Machine-learning estimates for possibly hypothetical materials.

Task: estimate the ML-r2SCAN+rVV10 result for monoclinic Y$_4$Sb$_2$NbSe (P2/m, #10).
Answer: plasma frequency 2.43 eV

Q: What does ML-r2SCAN+rVV10 with HSE06 band edges give for Na on Mg's site in CaMg2Bi2 (P-3m1) (in the growth that favours it most) (remark: further charges may be stable)?
A: The formation energy with Fermi level in mid gap is -0.09 eV.